Machine-learning estimates, not calculations

compound  symmetry  case  method  remark  result
cubic BAs  F-43m  substitutional aluminum on the boron sublattice paired with a fluorine atom at an interstitial site  ML-estimated HSE06  shallow levels aren't counted  E_C − ε(+1/-1) 1.38 eV
Si  -  vanadium at an interstitial site complexed with substitutional Sb  estimated DFT-HSE06  shallow levels aren't counted  transition level below conduction band (+2/+1) 0.51 eV
InGaZnO4  P2/m  Al on Ga's site next to Li on In's site, an ordered alloy  ML-HSE06  shallow levels aren't counted  energy of the 0/-1 transition below the conduction band bottom 2.26 eV
bixbyite In2O3  -  nearest-neighbour pair of substitutional Mo on the In site and the Cl interstitial  estimated HSE06  shallow levels aren't counted  CBM-referenced depth of ε(+3/+2) 0.83 eV